Learned estimates of DFT results for real and hypothetical materials (not simulated directly)

[ML-r2SCAN+rVV10 with HSE06 band edges] P4mm barium titanate (110) on a R3̄m Sb₂Te₂Se(0001) substrate: ΔEv (film relative to the substrate) = -2.2 eV
[ML-r2SCAN+rVV10] 2L-NbS₂Br₂ (remark: this method failed a lab check): separation work = 0.22 J m⁻²
[ML-r2SCAN+rVV10] potassium(110)/tugarinovite-type tungsten dioxide (100) (remark: this method failed a lab check): work of interfacial separation per unit area = 1.2 J m⁻²
[ML-r²SCAN] ZrNi3Cu9 (C2/m): formation energy from the elements = -0.1 eV per atom
[ML-r2SCAN+rVV10] a-Ge₀.₄₅Sb₀.₂₉S₀.₁₇Te₀.₀₉ (remark: a learned potential made the glass): formation energy per atom (E_form) = 0.0 eV per atom
[ML-r2SCAN+rVV10 with HSE06 band edges] Pmmn Cu₃Al(001) contact to P3̄m1 Ba₅Nb₄O₁₅(0001) (remark: this method failed a lab check): φBn = 0.3 eV
[ML-r2SCAN with HSE06 band edges] CuAl/InGaAs₂(110) metal-semiconductor junction (remark: this method failed a lab check): φBn = -0.1 eV
[ML-r2SCAN+rVV10 and HSE06] C7H7BrSe (Pna21): low-frequency dielectric constant = 3.9
[ML-r2SCAN+rVV10] 1L-BiOI in contact with arsenic(0001): unrelaxed W_sep = 0.2 J m⁻²
[ML-r2SCAN+rVV10] BaZnSb2 (I4/mmm): Drude plasma energy ħΩ_p = 3.7 eV
[ML-GGA-PBEsol] BaRu₃O₉ (No. 11): estimated bandgap energy = 0.0 eV
[ML-HSE] TlSn5Br12 (C2/m): estimated bandgap energy = 0.0 eV